Approximate values from a learned model (not calculations).

- Ra$_3$Y$_7$AmSc$_9$O$_{30}$ in No. 1: ML-r2SCAN meta-GGA electronic permittivity by r2SCAN 4.7
- Cs$_2$Rb$_6$Sr$_3$Ca$_9$Bi$_{16}$ in No. 62: ML-r2SCAN meta-GGA electronic permittivity by r2SCAN 9
- KBaPdTaO$_6$ in No. 186: ML-HSE06, on the structure from r2SCANh electronic permittivity in HSE06 5.1
- Ba$_2$TiS$_4$ in No. 11: ML-r2SCAN meta-GGA electronic permittivity by r2SCAN 4.7
- SrMg$_2$S$_6$O$_{15}$ in No. 60: ML-r2SCAN meta-GGA electronic permittivity 2.7
- SrLa$_2$Cu$_2$O$_6$ in No. 139: ML-r2SCAN and HSE06 electronic permittivity 4.9
- CuFeF$_5$ in No. 2: ML-HSE06 hybrid DFT electronic permittivity 2.5
- Ca$_2$Hf$_7$O$_{16}$ in No. 25: ML-HSE06 hybrid DFT electronic permittivity 4.1